Estimates, from a fitted model

# ML-estimated lattice thermal conductivity [W/(m K)]
HgS0.99Te0.01 0.63
calcium strontium antimonide Ca5Sr2Sb6 1.28
ZnAg4GeS5 0.450
As1 B1 Be2 Ge2 P4 36.5
cesium barium manganese phosphide CsBa2Mn2P3 2.15
NaP2Pt2 3.43
GeY3BiTe7 0.64
Zr2Ta3Ni7Sn3 2.65
TiSe1.85Te0.15 2.17
K0.01Sb1.84Bi0.16S3 0.84
cobalt nickel antimonide CoNiSb 4.13
Cu0.0085Ag0.0015Bi2Te2S 0.87
europium ruthenium silicide EuRu2Si2 (I4/mmm) 8.5
Zn4SiSe6 4.11
cerium lanthanum nitride Ce0.9La0.1N 5.4
zirconium iron copper antimonide Zr2FeCuSb2 5.1
lithium lanthanum antimonide Li3LaSb2 2.51
cobalt nickel antimonide Co0.89Ni0.11Sb3 5.8
Ge0.98Cu2Ga0.02Se3 2.38
yttrium nickel arsenide Y3Ni3As4 3.77
PrSnPd2 1.51
B1 Pt3 2.85